In place of calculations or measurements, all entries below give a machine-learned model's estimate of what the named method would yield. Some random noise has been added.

[ML-r2SCAN] The interfacial dopant segregation energy for the Au interstitial at the interface of Si(111) with an overlayer of ScRu (relaxed from COD 1523180) (remark: an idealized interface) is -2.4 eV.
The work of separation (relaxed, with the impurity staying on whichever surface gives the lower energy) obtained with ML-r2SCAN+rVV10 for Pd(001) deposited over Al at a coverage of 0.42 ML on TaN-ended TaN(10-11) (tungsten carbide structure) (remark: this method has passed no lab check, and failed one on pairs that react) is 3.5 J/m².
For the impurity-modified work of separation of the NiAl(110)/B-ended YB2(0001) (aluminium diboride structure) interface after the addition of N at a coverage of 2/3 ML (remark: not checked against measurements), ML-r2SCAN yields 1.1 J/m2.
Note that the ML-r2SCAN best-site segregation energy for one vanadium atom in an interstitial position located at the Si(001)/Sn (white tin) boundary (remark: an idealized interface) is -1.04 eV.
In the ML-HSE06 description of a complex of a single Pt adatom and the Cu_Mo substitutional defect at nearest-neighbour separation in monolayer MoSe2 (remark: all defects neutral), the binding energy is 3.45 eV.
Next is TiN(001) on Ti-ended aluminium diboride-type TiB2(0001) with 13.7 atoms of B per square nanometre trapped beneath the film (remark: not checked against measurements), where ML-r2SCAN puts the relaxed separation work at 2.1 J/m2.
For a single N interstitial in the first coordination shell of substitutional S on the Si site in SiGe, ordered as zinc blende (the real alloy is random), we find the ML-HSE06 pair binding energy (energy of the isolated neutral defects minus that of the neutral pair) to be about 1.2 eV.
Applied to the TiAl (L10)/Si(111) heterointerface hosting an extra Ru atom between lattice sites (remark: an idealized interface), ML-r2SCAN gives the bulk-to-interface segregation energy as -2.2 eV.
What does ML-HSE06 give for the interstitial-to-cluster binding energy of the defect in silicon made by adding O at an interstitial site to the SV complex (remark: all defects neutral)? 2.73 eV.
The table lists the ML-r2SCAN+rVV10 impurity-modified work of separation for W(110)/orthorhombic perovskite-type CaZrO3(001) with H impurities at 1.1e15 cm⁻² between film and substrate (remark: this method failed a lab check: a work of adhesion's change between two substrates) as 1.3 J/m².
The ML-r2SCAN functional places the segregation energy (negative when the best interface site is more stable than a site inside the semiconductor) for Te substituting for Ge at an interface site in the HfGe/Ge(110) stack (remark: an idealized interface) at -2.51 eV.
The table lists the ML-r2SCAN work of separation (relaxed separated slabs minus the joined interface, per unit area, with the impurity on its preferred side) for the Au(111)/PdCoO2(01-12) (delafossite structure) interface after the addition of 10.4 Cl atoms per square nanometre (remark: not checked against measurements) as 0.69 J/m².
